Machine-learning estimates, not calculations

According to ML-predicted r²SCAN+rVV10, P63/mmc MoS2(0001) on P-31m PbSb2O6(11-20) has a work of separation of 0.29 J m-2.
At the ML-predicted r²SCAN+rVV10 level, the MnP-type PtSi(111)–Re(0001) interface (remark: this method has passed no lab check, and failed one on pairs that react) shows a work of separation of 3.51 J m-2.
According to ML-predicted r²SCAN+rVV10, tetragonal ZrSiSe(001) covered by tetragonal NbGa3(112) has a work of separation of 1.08 J m-2.
At the ML-predicted r²SCAN+rVV10 level, P63/mmc Pt2B(0001) on Cmc21 Rb2Se3(110) (remark: this method failed a lab check: work of separation) shows a work of separation of 1.05 J m-2.
At the ML-predicted r²SCAN+rVV10 level, orthorhombic Sb2S3(100) covered by cubic HfB12(100) (remark: this method failed a lab check: work of separation) shows a work of separation of 1.54 J m-2.
According to ML-predicted r²SCAN+rVV10, the Pt-terminated delafossite-type PtCoO2(0001)–Cu(001) interface (remark: this method has passed no lab check, and failed one on pairs that react) has a work of separation of 5.06 J m-2.
According to ML-predicted r²SCAN+rVV10, the Ti-terminated 211 MAX-type Ti2SnC(0001)–La(001) interface (remark: this method has passed no lab check, and failed one on pairs that react) has a work of separation of 2.51 J m-2.
According to ML-predicted r²SCAN+rVV10, Fm-3m PbS(111) on Pnma TlAgTe(001) has a work of separation of 0.64 J m-2.
At the ML-predicted r²SCAN+rVV10 level, Fm-3m Al(100) on Fm-3m Ca(111) shows a work of separation of 1.69 J m-2.
At the ML-predicted r²SCAN+rVV10 level, cubic ZnTe(110) covered by rhombohedral MoB2(01-12) (remark: this method failed a lab check: work of separation) shows a work of separation of 1.2 J m-2.
According to ML-predicted r²SCAN+rVV10, Sr(111) on MoSi2(110) (molybdenum disilicide structure) (remark: this method has passed no lab check, and failed one on pairs that react) has a work of separation of 1.64 J m-2.
At the ML-predicted r²SCAN+rVV10 level, hexagonal HfB2(11-20) covered by rhombohedral Sb(0001) shows a work of separation of 1.47 J m-2.
According to ML-predicted r²SCAN+rVV10, trigonal Ni2In3(10-10) covered by cubic Ta(100) has a work of separation of 3.72 J m-2.
According to ML-predicted r²SCAN+rVV10, hexagonal NbAu2(10-10) covered by cubic PdSb2(111) has a work of separation of 3.22 J m-2.
At the ML-predicted r²SCAN+rVV10 level, cubic MgAu(100) covered by trigonal Ta2N(10-10) shows a work of separation of 2.75 J m-2.
At the ML-predicted r²SCAN+rVV10 level, monoclinic PbTi3O7(001) covered by orthorhombic AgCuS(001) shows a work of separation of 0.94 J m-2.